ML estimates for real and hypothetical materials:

Formula & Space group & Functional & Valence-band spin-splitting coefficient α [eV Å] \\
\hline
C24H20Br2As2O4 & P-1 & ML-r2SCAN with spin–orbit coupling & 0.0000 \\